Estimated by a model fitted to DFT

When the Sn(110) [I41/amd]/V3B4(112) [Immm] interface is calculated with ML-predicted r2SCAN+rVV10, the work of separation is 2.07 J m-2. When the TmIn3(100) [Pm-3m]/Cs2SnCl6(100) [Fm-3m] interface is calculated with ML-predicted r2SCAN+rVV10 (remark: this method failed a lab check: work of separation), the work of separation is 0.32 J m-2. When the Ni2Ge(100) [Pnma]/TbAs(100) [Fm-3m] interface is calculated with ML-predicted r2SCAN+rVV10, the work of separation is 1.68 J m-2. We ran ML-predicted r2SCAN+rVV10 on P63/mmc Sr(10-11) on Fm-3m SrO(100) (remark: this method failed a lab check: work of separation) and found that its work of separation is 0.53 J m-2. When the Pd(111) [Fm-3m]/PtTe(0001) [R-3m] interface is calculated with ML-predicted r2SCAN+rVV10, the work of separation is 1.99 J m-2. We ran ML-predicted r2SCAN+rVV10 on the Bi2MgO6(100) [P42/mnm]/BaS3(001) [P-421m] interface and found that its work of separation is 1.6 J m-2. We ran ML-predicted r2SCAN+rVV10 on the PtSi(011)–Rh(001) interface (remark: this method has passed no lab check, and failed one on pairs that react) and found that its work of separation is 4.25 J m-2. We ran ML-predicted r2SCAN+rVV10 on Y(0001) on BaO-ended BaZrO3(001) (cubic perovskite structure) (remark: this method failed a lab check: a work of adhesion's change between two substrates) and found that its work of separation is 1.3 J m-2. When Pm-3m TaIr3(111) on Fm-3m Ac(111) is calculated with ML-predicted r2SCAN+rVV10, the work of separation is 3.46 J m-2. We ran ML-predicted r2SCAN+rVV10 on the Al(111) [Fm-3m]/Pt2Si(100) [I4/mmm] interface and found that its work of separation is 3.03 J m-2. When the Nb(110) [Im-3m]/NdPt2(111) [Fd-3m] interface is calculated with ML-predicted r2SCAN+rVV10, the work of separation is 3.54 J m-2. When the CaZrO3(010) [Pnma]/RbAu(110) [Pm-3m] interface is calculated with ML-predicted r2SCAN+rVV10, the work of separation is 0.61 J m-2. When the VSi2(0001)–Mo(110) interface is calculated with ML-predicted r2SCAN+rVV10 (remark: this method has passed no lab check, and failed one on pairs that react), the work of separation is 5 J m-2. We ran ML-predicted r2SCAN+rVV10 on Pm-3m Fe4N(100) on I-4 Cu2ZnGeTe4(001) (remark: this method failed a lab check: work of separation) and found that its work of separation is 2.44 J m-2. We ran ML-predicted r2SCAN+rVV10 on the HfSi(210) [Pnma]/Ni(110) [Fm-3m] interface and found that its work of separation is 4.07 J m-2. We ran ML-predicted r2SCAN+rVV10 on the HoTl(111) [Pm-3m]/CaCN2(01-12) [R-3m] interface (remark: this method failed a lab check: work of separation) and found that its work of separation is 0.84 J m-2.